Estimates, from a fitted model

# ML-estimated optical refractive index; ML-estimated shear modulus [GPa]
Au2HgI4 | 2.55 6.6
CaH2O5W | 1.79 27.8
Mg7Hf3O12F2 | 1.82 87
InTl3Se4 | 3.28 13.9
GaMg2CaN3 | 2.28 69
Al2K3Na3F12 | 1.35 25.3
Sr3Ga2Ge3O12 [Ia-3d] | 1.82 72
Pb1.7Mn0.3SO5 | 1.97 22.9
Sn2Nb5Dy3O21 | 2.16 62
Ga0.2Al0.8N | 2.13 124
ZrSrSi3O9 | 1.66 56
Cl7NaW | 1.97 6.7
Be3F12Mg2Na2 | 1.33 33.2
Rb2LiAlF6 | 1.42 26.5
LiCoSbO4 | 1.92 60
Li2Ge3O7 | 1.75 56
Na2PH4ClO4 | 1.49 14.0
HgAs2C2 | 2.57 13.2
Cs6AlNi2Br13 | 1.73 6.3
SnNi2O4 | 2.10 74
sodium zirconate | 1.84 56
Ba4SiNiAg4As6 | 3.65 31.0
strontium scandate | 2.00 84
CsMnS2O8 | 1.60 17.7